Values estimated by a neural network (not calculations):

At the ML-r2SCAN with HSE06 band edges level, O vacancy in CeGe7O16 (P3m1) (in the growth that favours it most) (remark: further charges may be stable) shows a defect formation energy at mid-gap of 0.54 eV.
According to ML-r2SCAN with HSE06 band edges, a vacant beryllium site (VBe) in BeSiP$_2$ (I-42d) (growth conditions giving the lowest defect formation energy) (remark: further charges may be stable) has a defect formation energy at mid-gap of 2.44 eV.
At the ML model of the study of a defect (r2SCAN, against HSE06's band edges) level, a niobium substitutional on tantalum (NbTa) in BTaO$_4$ (P2/c) (remark: further charges may be stable) shows a ΔH$_f$ of the defect at E$_F$ = E$_{VBM}$ + E$_g$/2 in its most favorable growth limit of 0.63 eV.
At the ML-r2SCAN with HSE06 band edges level, interstitial Sn in BaSn(OH)6 (P21/c) (in the growth that favours it most) (remark: further charges may be stable) shows a defect formation energy at mid-gap of 2.99 eV.